Mn2AuC (space group P6_3/mmc, #194)
functional: ML-revTPSS
formation energy from the elements: 0.03 eV per atom

IrVSr5 (space group C2/c, #15), Ir–V antisite pair, charge: 0
functional: ML-r²SCAN
formation energy of a close antisite pair: 0.91 eV